Values estimated by a neural network for known or invented materials.

Pb0.5Ba0.5HfO3/NaSbO3 on AgSbO3(001) was studied in an ML model of a dielectric-dependent hybrid + spin-orbit coupling (remark: this method failed a lab check), where its valence band step from NaSbO3 to Ba0.5Pb0.5HfO3 equals 1.45 eV.
BaTiO3/PbTi0.75Zr0.25O3 on KTaO3(001) was studied in an ML model of a dielectric-dependent hybrid + spin-orbit coupling (remark: this method failed a lab check), where its valence band step from PbZr0.25Ti0.75O3 to BaTiO3 equals -0.74 eV.